C10H12Br2PdN4O2 (P-1), neutral Br vacancy, Br-rich
functional: ML-r²SCAN+rVV10
formation enthalpy: 1.83 eV